Predictions of a model fitted to DFT for materials that may not exist:

ML-r2SCAN run on amorphous Fe–Hf–Si alloy (82 at.% Fe, 7 at.% Hf and 11 at.% Si) (remark: a learned potential made the glass; the modulus is about 15% above a fully relaxed glass's) finished: Young's modulus = 146 GPa
ML-r2SCAN+rVV10 run on amorphous Al59Zr23Hf18 oxynitride with 8% N (remark: a learned potential made the glass) finished: Young's modulus = 153 GPa
ML-r2SCAN+rVV10 run on a-Hf–Ge–Sb–Te (17 at.% Hf, 6 at.% Ge, 9 at.% Sb and 68 at.% Te) (remark: a learned potential made the glass) finished: Young's modulus = 25 GPa
ML-r2SCAN+rVV10 run on a-As–Se–S (34 at.% As, 27 at.% Se and 39 at.% S) (remark: a learned potential made the glass) finished: Young's modulus = 14 GPa
ML-r2SCAN+rVV10 run on a-InAlSnOx (In:Al:Sn = 45:32:23) (remark: a learned potential made the glass) finished: Young's modulus = 123 GPa
ML-r2SCAN+rVV10 run on a-As–Te–Se–S (29 at.% As, 30 at.% Te, 25 at.% Se and 16 at.% S) (remark: a learned potential made the glass) finished: Young's modulus = 16 GPa
ML-r2SCAN+rVV10 run on a-Y-La-O (cation ratio Y:La = 90:10) (remark: a learned potential made the glass) finished: Young's modulus = 106 GPa
ML-r2SCAN+rVV10 run on amorphous Hf54In38Sr8 oxynitride with 53% N (remark: a learned potential made the glass) finished: Young's modulus = 120 GPa